Estimates, from a fitted model

ML-estimated lattice constant a [Å]
YP4Sn8 [I4/mmm] 7.5
KGa2AgS4 [I-42d] 6.9
TbO4Mg [F-43m] 7.1
TlNaCl4 [I41/a] 6.9
Ag4MgYb [F-43m] 8.1
MnIr0.2Cr1.8S4 [Fd-3m] 10.7
HfGa1.98Si0.02 [I41/amd] 4.90
Ba2Os3Se2 [R-3m] 5.44
Nb0.62Ti0.38S2 [R3m] 3.33
Li2Te3Zn2S9 [P63/m] 8.2
EuGe3H6Au3C6F6 [P63/mcm] 7.6
half-Heusler PtBiSc 6.4
ErAl9.4Fe2.6 [I4/mmm] 8.9
TmRh2Si2 [I4/mmm] 4.00
Mn0.04Fe0.96NiGe [P63/mmc] 3.91
BiNaK [P-62m] 7.9
Zn3Ti4SrO12 [Im-3] 6.4
Ga2Mg2Sm [P-3m1] 4.71
CeAl2.9Si0.1 [P63/mmc] 7.5
Ca0.2Nd1.25Ba1.55Sn2.9Zr0.1O7.1 [P4/mmm] 5.93
PdKBr3 [Pm-3m] 6.7
HfC0.8439N0.0261 [Fm-3m] 5.58
MgLiGeSb [F-43m] 6.3
Cs3Al2Mg3O12 [Ia-3d] 8.8